ML-r²SCAN predicts that O8 S1 Se1 Sr2 (P2/c) has a DOS effective mass m*$_{DOS}$ (holes) of 8.3 mₑ. ML-r2SCAN+rVV10 gives MoAs2O8 (C2/m) a DOS effective mass m*$_{DOS}$ (holes) of 7.6 mₑ. ML-r²SCAN predicts that K1 Nb1 O5 Pu1 (C2/c) has a DOS effective mass m*$_{DOS}$ (holes) of 5.8 mₑ. ML-HSE06+SOC gives Ge2TeS (Pm) a DOS effective mass m*$_{DOS}$ (holes) of 0.256 mₑ. ML-r2SCAN+U gives Rb2PuSi3O9 (P63/m) a DOS effective mass m*$_{DOS}$ (holes) of 9.1 mₑ. ML-HSE06 predicts that Cr1 O12 Ru2 Sr6 (C2/m) has a DOS effective mass m*$_{DOS}$ (holes) of 4.7 mₑ. ML-r²SCAN predicts that Ba2OsN4 (P21/m) has a DOS effective mass m*$_{DOS}$ (holes) of 8.3 mₑ. ML-r²SCAN gives Al2 La3 Mg2 S14 Y3 (P3) a DOS effective mass m*$_{DOS}$ (holes) of 1.87 mₑ. ML-r2SCAN+rVV10 predicts that As2 Br11 Ca1 Cs3 Hg3 Sn2 (P$\bar{1}$) has a DOS effective mass m*$_{DOS}$ (holes) of 2.39 mₑ. ML-r2SCAN+rVV10 gives La2 Rb2 S6 Sn1 (C2/m) a DOS effective mass m*$_{DOS}$ (holes) of 4.9 mₑ. ML-r2SCAN+U predicts that La2 Mg17 O20 (Cmcm) has a DOS effective mass m*$_{DOS}$ (holes) of 3.60 mₑ. ML-r²SCAN predicts that As6 Ba10 O24 S1 (P$\bar{3}$) has a DOS effective mass m*$_{DOS}$ (holes) of 16.1 mₑ. ML-r2SCAN+rVV10 predicts that Cd10 Mg5 P6 Te6 (Pc) has a DOS effective mass m*$_{DOS}$ (holes) of 1.28 mₑ. ML-r2SCAN+rVV10 predicts that Cl5 Cs2 O1 Os1 (P$\bar{1}$) has a DOS effective mass m*$_{DOS}$ (holes) of 8.9 mₑ. ML-r²SCAN gives SrMg2H6 (P4/mmm) a DOS effective mass m*$_{DOS}$ (holes) of 1.43 mₑ. ML-r²SCAN predicts that K2 Mg1 S4 Zn2 (C2/m) has a DOS effective mass m*$_{DOS}$ (holes) of 2.97 mₑ. ML-r2SCAN+rVV10 predicts that La3 Pd1 S10 Sb1 Ti1 (C2/m) has a DOS effective mass m*$_{DOS}$ (holes) of 3.05 mₑ. ML-r²SCAN predicts that O7 Sb2 Si2 (Fd$\bar{3}$m) has a DOS effective mass m*$_{DOS}$ (holes) of 7.7 mₑ. ML-r2SCAN+rVV10 predicts that FeC$_{6}$O$_{2}$P$_{6}$H$_{8}$ (C2/m) has a DOS effective mass m*$_{DOS}$ (holes) of 10.7 mₑ. ML-r²SCAN predicts that Li3CuH4 (Pmn21) has a DOS effective mass m*$_{DOS}$ (holes) of 2.19 mₑ. ML-r2SCAN+rVV10 predicts that Cd4 Na3 S8 V1 (P$\bar{4}$) has a DOS effective mass m*$_{DOS}$ (holes) of 2.94 mₑ. ML-r²SCAN gives NaCa2Al2AgSe6 (P21/m) a DOS effective mass m*$_{DOS}$ (holes) of 1.60 mₑ. ML-r²SCAN predicts that Ba4 Mn1 N4 (Pnma) has a DOS effective mass m*$_{DOS}$ (holes) of 4.8 mₑ. ML-r²SCAN predicts that H7 K3 Mn1 (Fmm2) has a DOS effective mass m*$_{DOS}$ (holes) of 33.1 mₑ.